melt-quenched amorphous 45.2In2O3–38.7SnO2–16.1Ta2O5 (mol%) was studied in ML-r²SCAN with HSE06's shift (remark: a learned potential made the glass; this method failed a lab check), where its estimated optical band gap (Tauc) equals 3.04 eV. melt-quenched amorphous Sb69S31 was studied in ML-r²SCAN with HSE06's shift (remark: a learned potential made the glass; this method failed a lab check), where its estimated optical band gap (Tauc) equals 0.42 eV.